Estimates for ideal, clean interfaces

* TaGe₂(0001) deposited on Nb₅Si₃(110): ML-predicted r²SCAN+rVV10 separation work 3.77 J m⁻²
* In(101) deposited on GdScO₃(001): ML-predicted r²SCAN+rVV10 (remark: this method failed a lab check: work of separation) separation work 0.78 J m⁻²